Estimates, from a fitted model

For each compound: ML-estimated fundamental gap [eV]; ML-estimated modulus of compression [GPa]; ML-estimated modulus of rigidity [gigapascals]
Sn2WSe5 1.0, 29.8, 15.6
CsTePb3I9 1.7, 13.3, 6.5
CaZrO0.1S2.9 2.2, 76, 38.7
Cr0.99In0.01Cl3 2.2, 21.8, 15.5
Nb0.22Ti0.78O2 (P-3m1) 1.1, 205, 91
Zn0.03In0.97PO4 5.1, 98, 53
Rb2Se3Te1.2S0.8O14 3.5, 28.6, 15.4
Ba2RbBBr2O3 5.7, 29.8, 13.0